Mo$_3$GeB$_4$(20$\bar{2}$1) (P$\bar{6}$m2) / an ML model of the study of adsorption in HSE06 (starting from r²SCAN's structures) / HSE06 ΔE$_{ads}$(H) -0.61 eV
Na$_2$Nb$_6$Fe$_3$N$_9$(112) (I4$_1$/amd) / ML-RPBE / C adsorption energy (RPBE) 1.94 eV
Pr$_6$TlInN$_2$(100) (Pm$\bar{3}$m) / ML-RPBE / N adsorption energy (RPBE) -1.52 eV
LuPaC$_2$(101) (P2/m) / an ML model of the study of adsorption in HSE06 (starting from r²SCAN's structures) / HSE06 ΔE$_{ads}$(O) -1.82 eV